Predictions of a model fitted to DFT for real and hypothetical materials.

Hf3TaSb4 (R3), (02-21) surface / ML-r2SCAN / work function: 4.21 eV
TiCu2Al/BAs(001) stack / ML-r2SCAN / interface energy: 1.09 J/m²
Si4Sn21Ge3O32 (R3m) / ML-r2SCAN (remark: without LO-TO splitting) / highest zone-center phonon frequency: 935 cm⁻¹
amorphous SiO2–Al2O3–Y2O3 (83 mol% SiO2, 11.1 mol% Al2O3, 5.8 mol% Y2O3) / ML-r2SCAN (remark: a learned potential made the glass) / estimated gap with tail states: 4.77 eV
fcc Au(111) on orthorhombic Sr2PdO3(001) / ML-r2SCAN+rVV10 (remark: this method failed a lab check) / work of separation: 0.85 J/m²
ScSbN(110) (Cmce) / ML-r2SCAN / work function: 4.08 eV
amorphous Hf48Zr35Si17 oxynitride with 16% N / ML-r2SCAN (remark: a learned potential made the glass) / static dielectric constant: 19.3
MgBe2N2 (P-3m1), neutral N vacancy, N-rich / ML-r2SCAN / formation energy: 6.37 eV
amorphous Zn86Bi14 (at.%) / ML-r2SCAN+rVV10 (remark: a learned potential made the glass) / Young's modulus: 55 GPa
HgLi2Cs2F7 (I4/mmm) / ML-HSE06 / estimated band gap: 1.00 eV
amorphous Ga2O3-Al2O3 (molar ratio 77:23) / an ML model of a learned potential / density: 4.01 g/cm³
Mg3InS4 (I-42m) / ML-r2SCAN / resistivity at 300 K: 80 μΩ cm
monolayer h-BN on TiC(100) / ML-r2SCAN+rVV10 / unrelaxed work of separation: 0.40 J/m²
Ga0.6Zr0.4O1.46N0.16 in contact with 4H-SiC / ML-r2SCAN with hybrid band edges (remark: a learned potential made the glass; this method failed a lab check) / electron barrier: -0.05 eV
NH4BSbO4F (P213), (110) surface, from the bulk band edges / ML-r2SCAN / ionization potential: 7.95 eV
amorphous P2O5–SiO2–Al2O3 (66.1 mol% P2O5, 26.1 mol% SiO2, 7.8 mol% Al2O3) / ML-r2SCAN+rVV10 (remark: a learned potential made the glass) / formation energy: -2.43 eV/atom
amorphous Ga9Sb6Te42Se43 (at.%) / ML-r2SCAN+D3 (remark: a learned potential made the glass) / estimated gap without tail states: 1.02 eV
amorphous Ga23Sb6Ge5Si66 / ML-HSE06 (remark: a learned potential made the glass) / estimated gap without tail states: 1.95 eV
AgV3ZrHfO12(0001) (R3m) / ML-r2SCAN / ionization potential: 7.03 eV
Ge32PoSe31 (Pm-3m) / ML-r2SCAN / bulk modulus: 62 GPa
YSm2LiTe5 (Cmc2_1), Y(Sm) / ML-HSE06 (remark: further charges may be stable; 4f levels left out) / transition level above valence band (+1/0): 0.01 eV
Li2KP(012) (Pmmn) / ML-RPBE / adsorption energy of H by RPBE: 0.22 eV
amorphous W55Y45 oxide / ML-r2SCAN (remark: a learned potential made the glass) / static dielectric constant: 13.4
Ti2SnSb3 (Fmm2), (111) surface / ML-r2SCAN / surface energy: 0.83 J/m²